Within ML-r2SCAN+U, Rb3Cu2O5 (Cmcm) is found to have a cell volume per atom of 20 Å³ per atom.
Within ML-DFT (r2SCAN), LaPd4Zn8 (I4/mmm) is found to have a cell volume per atom of 16 Å³ per atom.
Within ML-r2SCAN+rVV10, FeGeTe (C2/m) is found to have a cell volume per atom of 21 Å³ per atom.
Within ML-DFT (r2SCAN), Co₄NPt₄ (I4/mmm) is found to have a cell volume per atom of 13 Å³ per atom.